Estimates from a network trained on simulations for real and hypothetical materials (not simulated directly)

Formula & Symmetry & Case & Method & Remark & Result \\
\hline
Ra$_4$Hf$_3$O$_{10}$ & P$\bar{6}$2m, hexagonal & Hf self-interstitial, defect formation energy minimized over growth conditions & ML-r2SCAN with HSE06 band edges & further charges may be stable & formation energy with Fermi level in mid gap 0.7 eV \\
Ag3Re2O9 & C2 & - & ML-HSE06 & - & energy of formation -0.9 eV/atom \\
Cs$_2$Cr$_3$Fe$_2$Bi$_3$I$_{26}$ & R$\bar{3}$m, rhombohedral & - & ML-r2SCAN+U+rVV10 & - & hole mass 2.1 m_e \\
Sr$_2$RhIrN$_2$ & Pmmm, orthorhombic & (212) face & ML-r²SCAN & - & adsorption energy of O by r2SCAN -0.6 eV \\